A machine-learned model estimated all of the following values to approximate the stated functional; they are not calculations or measurements. Some random noise has been added.

If ML-HSE06 is used for the nearest-neighbour configuration of a vacant Be site and substitutional Cr on the Be site in BeO (remark: all defects neutral), the resulting binding energy is about 8.2 eV.
In ML-HSE06, the pair binding strength (energy by which the neutral pair lies below its separate neutral constituents) associated with a defect pair in α-Al2O3 with an interstitial Pd atom next to interstitial Ru is 1.1 eV.
Checked the ML-HSE06 defect binding energy (pair and separate parts all uncharged, positive means bound) for AlN containing one Zn atom in an interstitial position and Br substituting for N as nearest neighbours and got -0.19 eV.
The predicted neutral binding energy (referenced to the two isolated neutral defects, positive if pairing is favoured) for the first-neighbour pair formed by an interstitial Mn atom and interstitial Al in bixbyite In2O3, using ML-HSE06, is about -0.4 eV.
The ML-HSE06 result for the neutral-pair binding energy (positive when the pair is more stable than its separate neutral parts) of the S interstitial directly beside the Cl interstitial in SnO2 is 2.7 eV.
